These calculated values have been blurred a little, so none is exact

formula, symmetry, case, theory, "Eb (Ti_Hf^- + Zr_Hf^0 ⇌ (Ti_Hf-Zr_Hf)^-, > 0 is attractive) [eV]"
polar orthorhombic HfO2, Pca2_1, pair made of a substitutional Zr impurity at the Hf site and a substitutional Ti impurity at the Hf site, approximate HSE06, -0.08